Learned estimates of DFT results for materials that may not exist (not simulated directly)

Within ML-r2SCAN, orthorhombic F3NaZn in No. 63 is found to have an effective mass of holes of 3.5 m_e. Within ML-r2SCAN, tetragonal Ga3PdY4 in No. 123 is found to have a ħω_p of 3.55 eV. Within ML-r²SCAN+rVV10, a V2C(010) (Pbcn)/AlO2H(100) (Pnma) stack (remark: this method failed a lab check) is found to have a work of separation of 1.35 J m-2. The (01-12) surface of TlBa2TaO6 in R-3m was studied in ML-r2SCAN, where its VBM depth below vacuum equals 4.57 eV. Within ML-HSE06, a (100)-oriented monoclinic BaBi2F8 surface in No. 12 (from the bulk band edges) is found to have a VBM depth below vacuum of 7.99 eV. Within ML-r²SCAN with HSE06 band edges, N at the S position (N(S)) in tetragonal Cu2S in No. 96 (in the growth limit that most favours this defect) (remark: further charges may be stable) is found to have a defect formation energy E^f for a mid-gap Fermi level of 2.86 eV. Within ML-r²SCAN+rVV10, a (110)-oriented tetragonal CaK2SnTe4 surface in No. 121 (from the bulk band edges) is found to have a VBM depth below vacuum of 3.75 eV. Within ML-r²SCAN+rVV10 with HSE06 band edges, NdSF(001) (P4/nmm) with a BaCO3(101) (Pnma) overlayer (remark: 4f levels left out) is found to have a VBO (BaCO3 − NdSF) of -1.00 eV. Within ML-r²SCAN+rVV10 with HSE06 band edges, CuI(110) (F-43m) with a BaF2(110) (Fm-3m) overlayer is found to have a VBO (BaF2 − CuI) of -4.17 eV. Within ML-r²SCAN and HSE06, YPaO4 in I41/amd is found to have an electronic dielectric constant of 4.64. a (10-12)-oriented trigonal Ag2CaP2Sr surface in No. 164 was studied in ML-r²SCAN+rVV10, where its VBM depth below vacuum equals 3.37 eV. a (01-12)-oriented rhombohedral B2O6Ra3 surface in No. 167 (from the bulk band edges) was studied in ML-HSE06, where its VBM depth below vacuum equals 4.85 eV.